{"formula": "K2SeF4", "sg": "P4/mmm", "case": "F migration by the vacancy mechanism, charge: -1, path: the easiest", "xc": "ML-HSE06 on a learned potential's paths", "migration barrier [eV]": 0.2}
{"formula": "Co-Cu compound CoCu₇", "sg": "Fm-3m, cubic", "case": "Cu diffusion via vacancies, path: the easiest", "xc": "ML-r2SCAN on a learned potential's paths", "migration barrier [eV]": 0.8}
{"formula": "silver aluminum sulfide (AgAlS₂)", "sg": "I-42d, tetragonal", "case": "Ag diffusion via vacancies, ion charge: 1, path: the easiest", "xc": "ML-HSE06 on a learned potential's paths", "migration barrier [eV]": 0.5}
{"formula": "K3NaOsO6", "sg": "R-3c", "case": "O migration by the vacancy mechanism, charge: -2, path: the easiest", "xc": "ML-HSE06 on a learned potential's paths", "migration barrier [eV]": 1.0}
{"formula": "AgIn3P2Te2", "sg": "P-4m2", "case": "Ag migration by the interstitial mechanism, charge: 1, path: the easiest", "xc": "ML-HSE06 on a learned potential's paths", "migration barrier [eV]": 0.2}
{"formula": "sodium thallium sulfide (Na₅TlS₄)", "sg": "Cmc2₁, orthorhombic", "case": "Na interstitial migration, ion charge: 1, path: the easiest", "xc": "ML-HSE06 on a learned potential's paths", "migration barrier [eV]": 0.3}
{"formula": "strontium ruthenium oxide (Sr₃Ru₂O₇)", "sg": "Cmc2₁, orthorhombic", "case": "O diffusion via vacancies, path: the easiest", "xc": "ML-r2SCAN on a learned potential's paths", "migration barrier [eV]": 1.5}
{"formula": "CsMgAsO₄", "sg": "R-3, rhombohedral", "case": "Cs interstitial migration, ion charge: 2, path: the easiest", "xc": "ML-r2SCAN on a learned potential's paths", "migration barrier [eV]": 0.4}
{"formula": "Ir", "sg": "Im-3m, cubic", "case": "Ir diffusion via vacancies, path: the easiest", "xc": "ML-r2SCAN on a learned potential's paths", "migration barrier [eV]": 2.5}
{"formula": "zirconium aluminum carbide (Zr₃Al₄C₆)", "sg": "R-3m, rhombohedral", "case": "Al interstitial migration, path: the easiest", "xc": "ML-r2SCAN on a learned potential's paths", "migration barrier [eV]": 1.2}
{"formula": "Ba₃SrCaNb₄O₁₅", "sg": "P-1, triclinic", "case": "Ba interstitial migration, ion charge: 2, path: the easiest", "xc": "ML-HSE06 on a learned potential's paths", "migration barrier [eV]": 0.8}
{"formula": "Sr₂InCo₄Cu₅Se₁₂", "sg": "F-43m, cubic", "case": "Co diffusion via vacancies, ion charge: 1, path: the easiest", "xc": "ML-r2SCAN on a learned potential's paths", "migration barrier [eV]": 1.1}
{"formula": "BeSc3S6", "sg": "R3", "case": "S migration by the vacancy mechanism, path: the easiest", "xc": "ML-r2SCAN on a learned potential's paths", "migration barrier [eV]": 0.8}
{"formula": "Au-In compound Au₁₀In₃", "sg": "P6₃/m, hexagonal", "case": "Au diffusion via vacancies, path: the easiest", "xc": "ML-r2SCAN on a learned potential's paths", "migration barrier [eV]": 0.4}
{"formula": "lithium copper vanadium oxide (Li₂CuVO₄)", "sg": "Pmn2₁, orthorhombic", "case": "Cu diffusion via vacancies, ion charge: 2, path: the easiest", "xc": "ML-r2SCAN+U on a learned potential's paths", "migration barrier [eV]": 0.8}
{"formula": "ordered Zr₁.₅Ti₀.₅Hg", "sg": "P4mm, tetragonal", "case": "Zr diffusion via vacancies, path: the easiest", "xc": "ML-r2SCAN on a learned potential's paths", "migration barrier [eV]": 0.8}